Machine-learning estimates, not calculations

With estimated r2SCAN+rVV10, we obtain for Mg3NF3 (100) on top of CrN (100) a work of separation of 2.71 J/m². Calculations on LaSeF (0001) on top of ZnGeO3 (0001) with estimated r2SCAN+rVV10 yield a work of separation of 1.08 J/m². Calculations on P-3m1 ZrS2(0001) on I-4 BPO4(100) with estimated r2SCAN+rVV10 yield a work of separation of 0.16 J/m². Calculations on Fm-3m NiSi2(110) on I4/mmm Rb2HgO2(001) with estimated r2SCAN+rVV10 (remark: this method failed a lab check: work of separation) yield a work of separation of 0.35 J/m². Calculations on LiGa (100) on top of Cs (110) with estimated r2SCAN+rVV10 yield a work of separation of 0.6 J/m². Calculations on I4/mmm Pt2Si(100) on Cmcm YGe(001) with estimated r2SCAN+rVV10 yield a work of separation of 2.61 J/m². Calculations on Pnma Ni2Si(100) on Cmcm CaAg(111) with estimated r2SCAN+rVV10 yield a work of separation of 2.5 J/m². With estimated r2SCAN+rVV10, we obtain for LaSb (100) on top of Mo3Al2C (110) a work of separation of 1.95 J/m².